Machine-learning estimates, not calculations

VRh₃(100) on top of Hf₅Te₄(110)
functional: estimated r²SCAN+rVV10
work of separation per unit area: 2.61 J m⁻²

Im-3m Na(100) on P-3m1 MgAl2C2(0001)
functional: estimated r²SCAN+rVV10
remark: this method failed a lab check: work of separation
work of separation per unit area: 0.45 J m⁻²

P63/mmc Ru(10-10) on Pnma Ru2Si(010)
functional: estimated r²SCAN+rVV10
work of separation per unit area: 5.11 J m⁻²

Ir₃Si(110) on top of ruthenium(0001)
functional: estimated r²SCAN+rVV10
work of separation per unit area: 5.48 J m⁻²

PtAl(111) on top of aluminum(110)
functional: estimated r²SCAN+rVV10
work of separation per unit area: 3.42 J m⁻²

P42/mnm SnO2(100) on Fm-3m Li2S(110)
functional: estimated r²SCAN+rVV10
work of separation per unit area: 0.97 J m⁻²

P21/c Pd7Se2(10-1) on Fm-3m CaO(100)
functional: estimated r²SCAN+rVV10
remark: this method failed a lab check: work of separation
work of separation per unit area: 1 J m⁻²

PaIr₃(110) on top of α-W(100)
functional: estimated r²SCAN+rVV10
work of separation per unit area: 5.72 J m⁻²

copper(II) sulfide (0001) on top of titanium monosilicide (001)
functional: estimated r²SCAN+rVV10
work of separation per unit area: 2.38 J m⁻²

I4/mcm CuAl2(110) on P63/mmc Dy(0001)
functional: estimated r²SCAN+rVV10
work of separation per unit area: 2.78 J m⁻²

NbAu₂(101̄0) on top of titanium(101̄0)
functional: estimated r²SCAN+rVV10
work of separation per unit area: 4.72 J m⁻²

Pm-3m FeNi3(100) on Fdd2 Y3Ge5(011)
functional: estimated r²SCAN+rVV10
work of separation per unit area: 3.55 J m⁻²

Cmcm VB(010) on Cmcm YSi(001)
functional: estimated r²SCAN+rVV10
work of separation per unit area: 3.33 J m⁻²

Pnma Pt2Ge3(100) on P63/mmc MnAs(10-10)
functional: estimated r²SCAN+rVV10
work of separation per unit area: 1.82 J m⁻²

P63/mmc Ru(10-11) on P3121 GeO2(10-10)
functional: estimated r²SCAN+rVV10
remark: this method failed a lab check: work of separation
work of separation per unit area: 2.96 J m⁻²

BiGaO₃(100) on top of rhombohedral gallium oxide (011̄2)
functional: estimated r²SCAN+rVV10
work of separation per unit area: 1.66 J m⁻²